1. Ru3Y on amorphous Al2O3: ML-DFT (r2SCAN) (remark: a learned potential made the glass; this method failed a lab check) EWF 3.68 eV
2. Co$_{2}$InTi (331) surface (Fm$\bar{3}$m): ML-DFT (r2SCAN) specific surface energy 2.21 J/m²
3. junction between MgS$_{0.6875}$Se$_{0.1875}$Te$_{0.125}$ and AlSb$_{0.4375}$As$_{0.5625}$, coherently strained to (001)-oriented InP: ML-HSE06 with spin–orbit coupling (remark: this method failed a lab check) valence band offset ΔE$_{v}$ (positive if lower in the second layer) -1.66 eV
4. CuLuNi$_{2}$O$_{9}$Sc$_{2}$ (021) surface (P2$_{1}$), from the bulk band edges: ML-hybrid DFT (HSE06) ionization potential (IP) 7.00 eV
5. Sc4BiSb2Ir (P2/m): ML-hybrid DFT (HSE06) predicted energy band gap 0.00 eV
6. BeGd$_{2}$O$_{5}$Sr (Pnma): ML-DFT (r2SCAN) static dielectric constant ε$_{0}$ 21.3
7. P$_{2}$Se$_{6}$Zn$_{2}$ (C2/m): ML-PBEsol+U (remark: without LO-TO splitting) top zone-centre optical mode 469 1/cm
8. B$_{5}$C$_{4}$Ge$_{5}$ (P$\bar{3}$m1), neutral carbon vacancy defect, C-rich: ML-DFT (r2SCAN) E$_{f}$ 3.66 eV
9. WO3 (P21/m), Hf on W's site: ML-hybrid DFT (HSE06) (remark: further charges may be stable) transition level ε(+1/0) measured from the VBM 1.08 eV
10. WIr$_{3}$/AlN(10$\bar{1}$0): ML-DFT (r2SCAN) interface energy per unit area 3.01 J/m²
11. Cl$_{6}$NaOsTl (P$\bar{3}$1c): ML-r2SCAN+rVV10 effective mass of a hole (m*$_{h}$) 4.3 mₑ
12. Er2CuB4O10 (P21/c), Cu and B on each other's sites, charge: 0: ML-DFT (r2SCAN) E$_{f}$ (close antisite pair) 2.20 eV